Estimates for ideal, clean interfaces

Cs (100) [Im-3m]/YF3 (010) [Pnma] stack by estimated r2SCAN+rVV10 (remark: this method failed a lab check: work of separation) → work of separation 0.34 J m⁻²
I41/a ZrGeO4(112) on Cmcm BaZnOS(110) by estimated r2SCAN+rVV10 → work of separation 1.54 J m⁻²